Machine-learning estimates, not calculations

Q: What does ML-predicted DFT-HSE06 give for a vanadium interstitial defect neighboring Ga replacing Ge in rutile GeO2 in P4_2/mnm?
A: The E_bind for (Ga(Ge)–vanadium(i))^0 from Ga(Ge)^1- + vanadium(i)^1+ (isolated defects minus complex) is 0.7 eV.

Task: estimate the surrogate DFT-HSE06 result for the C self-interstitial neighboring As replacing C in 4H-SiC in P6_3mc.
Answer: E_bind for neutral pair from neutral constituents (isolated defects minus complex) 1.18 eV

Q: What does ML-DFT-HSE06 give for a vanadium interstitial defect neighboring Mg replacing In in cubic In2O3?
A: The E_bind for n-type limit, E_F = E_c (isolated defects minus complex) is 1.07 eV.

Q: What does ML-estimated DFT-HSE06 give for a Cl interstitial defect neighboring Y replacing Al in AlN (remark: shallow levels aren't counted)?
A: The trap level E_t − E_v (1+/0) is 3.08 eV.

Q: What does surrogate DFT-HSE06 give for Pt(i) diffusion in diamond-cubic C (q = +1)?
A: The migration barrier is 3.65 eV.

Task: estimate the ML-estimated DFT-HSE06 result for Ga on Si's site next to Zn on Si's site in α-quartz SiO2 in P3221.
Answer: E_bind for (Ga(Si)–Zn(Si))^3- from Ga(Si)^1- + Zn(Si)^2- (isolated defects minus complex) -2.03 eV

Q: What does ML-predicted DFT-HSE06 give for a Na interstitial defect neighboring Sc replacing Hf in baddeleyite-type HfO2 (remark: shallow levels aren't counted)?
A: The trap level E_t − E_v (0/1-) is 5.69 eV.

Q: What does estimated DFT-r2SCAN give for B-vacancy-assisted migration of B-site Zr in zinc-blende BAs (q = 0)?
A: The migration barrier is 3.98 eV.